Surrogate-model predictions for known or invented materials (not first-principles results).

SrZn$_2$CdO$_4$ (space group I$\bar{4}$2m) by ML-r2SCAN → electronic contribution to the dielectric constant from r2SCAN 4.4
Cu2S5Sr2U (space group C2/m, #12) by ML-HSE06 → optical permittivity ε$_{opt}$ 6.1
HfTh$_2$ZrSn$_2$O$_{12}$ (space group P3) by ML-HSE06 → optical permittivity ε$_{opt}$ 4.2
cadmium gallium selenide (space group I$\bar{4}$) by ML-r2SCAN and r2SCAN+rVV10 → optical permittivity ε$_{opt}$ 6.6
IrSiTe (space group P2$_1$/c) by ML-HSEsol → optical permittivity ε$_{opt}$ 15
Mg$_6$Zr$_2$Zn$_2$Cd$_3$W$_3$O$_{24}$ (space group R3) by ML-r2SCAN and HSE06 → optical permittivity ε$_{opt}$ 4.1
K$_4$Rb$_2$Ti$_3$S$_9$ (space group C2/m) by ML-r2SCAN and r2SCAN+rVV10 → optical permittivity ε$_{opt}$ 3.9
RbZnAuS$_2$ (space group Cmme) by ML-r2SCAN → optical permittivity ε$_{opt}$ 4.9
Ba$_2$GeSe$_3$F$_2$ (space group Pnma) by ML-r2SCAN → optical permittivity ε$_{opt}$ 4.5
CsAl$_3$SnSb$_2$ (space group Ama2) by ML-r2SCAN → electronic contribution to the dielectric constant from r2SCAN 13
SrSmMgFeW$_2$O$_{10}$ (space group P2$_1$) by ML-HSE06 → optical permittivity ε$_{opt}$ 4.8
cesium hexafluorotitanate (space group P$\bar{3}$m1) by ML-r2SCAN → optical permittivity ε$_{opt}$ 2.3
MgVO3 (space group Pnma) by ML-HSE06, on the structure from r2SCAN+U → optical permittivity ε$_{opt}$ 5.7
NbVO4 (space group Cmmm) by ML-HSE06, on the structure from r2SCAN+U → optical permittivity ε$_{opt}$ 5.6
Mg$_3$GeO$_4$ (space group P1) by ML-HSE06, on the structure from r2SCAN → optical dielectric constant ε$_∞$ calculated with HSE06 3.8
RbNa$_7$Pu$_4$F$_{24}$ (space group P$\bar{1}$) by ML-r2SCAN → electronic contribution to the dielectric constant from r2SCAN 2.3